Ca5Mn4Mo6N5 (Cc) | ML-r²SCAN+rVV10 | estimated energy band gap: 0.00 eV
Zn6FeNi4Pt2 (P-3) | ML-r2SCAN | estimated energy band gap: 0.00 eV